Rough figures, taken from calculations and perturbed at random

* orthorhombic Si2N2O (Cmc21), migration of the Mo interstitial, doubly positive, unpaired electrons: 4: approximate r2SCAN meta-GGA [0 0 1] migration barrier 0.47 eV
* AlAs (F-43m), Sc migration by the vacancy mechanism, zinc-blende, on Al's site, paired with a vacancy of Al, charge -3: approximate r2SCAN meta-GGA migration barrier for 3D percolation 1.73 eV